ML estimates for real and hypothetical materials.

With ML-HSE06 + spin-orbit coupling, we obtain for Al0.1875Ga0.8125As/MgSe on InP(001) (remark: this method failed a lab check) a valence band offset ΔE$_v$ (positive if lower in the second layer) of 1.9 eV.
With ML-DFT (r2SCAN), we obtain for SrBi3Pt13 [P3m1] an intrinsic resistivity at 300 K of 73 μΩ·cm.